At the ML-r2SCAN+rVV10 shifted to the HSE06 gap level, C14H10BrN [Cc] shows a birefringence Δn at long wavelengths of 0.4.
According to ML-r2SCAN shifted to the HSE06 gap, LuTiAsO6 [P312] has a birefringence Δn at long wavelengths of 0.11.
At the ML-r2SCAN+rVV10 shifted to the HSE06 gap level, Tl5BrF4 [C2/m] shows a birefringence Δn at long wavelengths of 0.05.
According to ML-r2SCAN+rVV10 shifted to the HSE06 gap, C18H38FeTa14Ni [P-1] has a birefringence Δn at long wavelengths of 0.14.
According to ML-r2SCAN+rVV10 shifted to the HSE06 gap, Rb2ScAcS4 [P2/m] has a birefringence Δn at long wavelengths of 0.12.
At the ML-r2SCAN+rVV10 shifted to the HSE06 gap level, Na2Lu2NpSe6 [C2/m] shows a birefringence Δn at long wavelengths of 0.19.
At the ML-r2SCAN shifted to the HSE06 gap level, Pr2Si2O7 [P1] shows a birefringence Δn at long wavelengths of 0.03.
At the ML-r2SCAN+rVV10 shifted to the HSE06 gap level, C3H8NNaO6S [P21/c] shows a birefringence Δn at long wavelengths of 0.06.
At the ML-r2SCAN shifted to the HSE06 gap level, BaRhF5 [C2/c] shows a birefringence Δn at long wavelengths of 0.11.
At the ML-r2SCAN shifted to the HSE06 gap level, RbZnF3 [P63/mmc] shows a birefringence Δn at long wavelengths of 0.0021.
According to ML-r2SCAN+rVV10 shifted to the HSE06 gap, Cs2Li2ZnAs2 [R-3m] has a birefringence Δn at long wavelengths of 0.3.
At the ML-r2SCAN shifted to the HSE06 gap level, Y2Zr2O5Po2 [I4/mmm] shows a birefringence Δn at long wavelengths of 0.19.
At the ML-r2SCAN+rVV10 shifted to the HSE06 gap level, LaAgSb2O5 [P4/mbm] shows a birefringence Δn at long wavelengths of 0.06.
At the ML-r2SCAN+rVV10 shifted to the HSE06 gap level, C2F6N10 [P-1] shows a birefringence Δn at long wavelengths of 0.3.
At the ML-r2SCAN shifted to the HSE06 gap+SOC level, FrMgBr3 [P63/mmc] shows a birefringence Δn at long wavelengths of 0.007.
According to ML-r2SCAN+rVV10 shifted to the HSE06 gap, TiSnSe3 [Pnma] has a birefringence Δn at long wavelengths of 0.5.